Estimated by a model fitted to DFT

{"formula": "BaI2(100) covered by AlB2(0001)", "xc": "ML-estimated r2SCAN+rVV10", "remark": "this method failed a lab check: work of separation", "work of interfacial separation [J m-2]": 0.3}
{"formula": "Pm-3m TbZn(110) on R-3m KErS2(10-14)", "xc": "ML-estimated r2SCAN+rVV10", "remark": "this method failed a lab check: work of separation", "work of interfacial separation [J m-2]": 1.3}
{"formula": "I4/mmm NbPd3(112) on P-3m1 Ta2C(01-11)", "xc": "ML-estimated r2SCAN+rVV10", "work of interfacial separation [J m-2]": 3.9}
{"formula": "V3Sb(111) covered by Tm(10-11)", "xc": "ML-estimated r2SCAN+rVV10", "work of interfacial separation [J m-2]": 3.2}
{"formula": "MgCu2(100) covered by WB(001)", "xc": "ML-estimated r2SCAN+rVV10", "work of interfacial separation [J m-2]": 3.2}
{"formula": "BaCl2(100) covered by Nb2GaC(10-10)", "xc": "ML-estimated r2SCAN+rVV10", "remark": "this method failed a lab check: work of separation", "work of interfacial separation [J m-2]": 0.6}
{"formula": "Immm Ti3B4(001) on Pa-3 ZnSe2(100)", "xc": "ML-estimated r2SCAN+rVV10", "remark": "this method failed a lab check: work of separation", "work of interfacial separation [J m-2]": 3.1}
{"formula": "Im-3m Nb(110) on I4/mcm Mo5Ge3(110)", "xc": "ML-estimated r2SCAN+rVV10", "work of interfacial separation [J m-2]": 4.2}